Estimated by a model fitted to DFT

SiC in P63mc, C-site Sn with an adjacent C vacancy, q = +2, 4H; estimated r2SCAN; activation energy for migration 6.71 eV
wurtzite AlN, B on interstitial sites in the +1 charge state; ML-estimated HSE06; diffusion barrier 1.29 eV
rhombohedral LaAlO3, In interstitial [+1]; ML-predicted r2SCAN; energy barrier for diffusion (excluding formation) 1.18 eV
ZnTe in F-43m, W migration by the interstitial mechanism, zinc-blende, charge +4; ML-r2SCAN; migration enthalpy 1.58 eV
HfO2 in P21/c, migration of interstitial tellurium, monoclinic, charge +2; surrogate HSE06; energy barrier for diffusion (excluding formation) 2.46 eV
HfSiO4 in I41/amd, interstitial Ti diffusion, zircon-type, charge 0; ML-HSE06; migration barrier 0.69 eV
zinc-blende GaSb, Ge interstitial in the 0 charge state; ML-r2SCAN; migration energy 0.52 eV
Y2O3, vacancy-assisted Se on O sites (with V_O), q = +2, bixbyite; ML-estimated r2SCAN; hopping barrier for long-range diffusion 2.13 eV